Please note that all values here are machine-learned estimates of the indicated method's results, not actual calculations or measurements. Some random noise has been added.

Note that the surrogate r2SCAN film-substrate work of separation (including relaxation, with the impurity remaining on the surface where it is more stable) for the Sb(0001)/FeSi-type CoSi(001) interface after the addition of Mn at 4.7 atoms per nm² (remark: not checked against measurements) is 1.8 J/m2.
The value we adopt for the surrogate HSE06 pair binding strength (energy by which the neutral pair lies below its separate neutral constituents) of the first-neighbour pair formed by Cu on the Ga sublattice and the Cl-on-P substitution in zinc-blende GaP is 3.0 eV.
Evaluating the pair dissociation energy (energy needed to split the neutral pair into isolated neutral defects) for a complex of the vanadium-on-W substitution and a single vanadium atom replacing W at nearest-neighbour separation in bulk 2H-WSe2 with surrogate HSE06 gives 0.4 eV.
When a dopant-vacancy complex of composition Al4V in Si is treated with surrogate HSE06, the total binding energy (energy released on assembling the neutral cluster from isolated neutral defects) is 4.44 eV.
What does surrogate r2SCAN give for the segregation energy per atom (most stable interface position minus a position inside the semiconductor) of Ga substituting for Si sitting between the amorphous Al0.6Nd0.4O1.5 film and the Si(001) surface (remark: an idealized interface; a learned potential made the glass)? 0.07 eV.
Surrogate HSE06 overall cluster binding energy (all species neutral, positive when more stable than the fully separated parts) for a cluster of one Te and three C substituted next to a vacancy in Ge: 3.3 eV.
Checked the surrogate HSE06 pair stabilization energy (energy saved by combining two neutral defects into a neutral complex) for interstitial Ni and the B_W substitutional defect side by side in bulk 2H-WSe2 and got about 3.11 eV.
Result for the Mg_Y substitutional defect immediately neighbouring interstitial B in Y2O3 (remark: all defects neutral), surrogate HSE06 level, defect-pair binding energy: 6.17 eV.
For V3Pd (relaxed from COD 1523039) on Si(110) with the Se-on-Si substitution at the interface (remark: an idealized interface), surrogate r2SCAN gives the energy of segregation (dopant at the optimal interface site minus dopant in the semiconductor) as -2.0 eV.
